Crystal & Symmetry & System & Theory & Remark & Result \\
\hline
silicon titanium lanthanum oxide glass (Ti/(Si+Ti+La) = 0.37, La/(Si+Ti+La) = 0.08) & - & - & ML-DFT (r2SCAN) & a learned potential made the glass & estimated E_g including tail states 3.24 eV \\
FeLi2O12ScSi4 & No. 5 & - & ML-HSE06, on the structure from r2SCAN+U & - & ion-clamped dielectric constant 3.03 \\
Cu2S4SiZn & No. 31 & (120) surface, from the bulk band edges & ML-r2SCAN+rVV10 & - & E_vac − E_VBM 5.09 eV \\
Cu(111)–1L PdS2 interface & - & - & ML-r2SCAN+rVV10 with HSE06 band edges & this method failed a lab check & electron injection barrier 0.58 eV \\
orthorhombic AsCr & - & (001) surface & ML-DFT (r2SCAN) & - & surface formation energy 1.21 J/m2 \\
Cd3H4Br2N4O4 & Cc & - & ML-r2SCAN+rVV10 & - & electron effective mass 0.56 m₀ \\
CMnSe2 & No. 122 & - & ML-HSE06 with spin-orbit coupling where it matters, averaged at 300 K, over all directions & - & avg. m_h* at the HSE06 level 1.26 m₀ \\
ordered SrAg3Ga0.5Al0.5 & No. 12 & - & ML-DFT (PBEsol) & - & electrical resistivity at 300 K 31.7 micro-ohm cm \\
Fe2N4O13 & No. 43 & - & ML-r2SCAN+U & - & estimated E_g 2.68 eV \\
YScO3–PbTiO3 heterointerface, pseudomorphic on GdScO3(001) & - & - & an ML model of a dielectric-dependent hybrid + spin-orbit coupling & this method failed a lab check & band offset CBM(PbTiO3) − CBM(YScO3) -3.16 eV \\
As4Ga7Ge2KS2 & No. 2 & point defect V_S, in the growth that favours it most & ML-r2SCAN+rVV10 with HSE06 band edges & further charges may be stable & E_form (E_F at midgap) 1.51 eV \\
potassium in ruthenium at 600 K & - & - & ML-DFT (r2SCAN) & - & free energy change per solute atom on segregation from the bulk to grain boundaries -1.73 eV \\